Output of a DFT surrogate

We ran ML-r2SCAN, quasi-harmonic to first order on SrMnN₂ in P1̄ and found that its α_V/3 at room temperature (r2SCAN) is 8.9 ×10⁻⁶ K⁻¹. We ran ML-r2SCAN, quasi-harmonic to first order on Mg₄Hg₃In in Pmmm and found that its α_V/3 at room temperature (r2SCAN) is 23.6 ×10⁻⁶ K⁻¹. When Co₃Al in P6₃/mmc is calculated with ML-r²SCAN, the mean linear CTE at room temperature is 12.3 ×10⁻⁶ K⁻¹. We ran ML-r²SCAN on Ti3Pt in P-4m2 and found that its mean linear CTE at room temperature is 7.7 ×10⁻⁶ K⁻¹.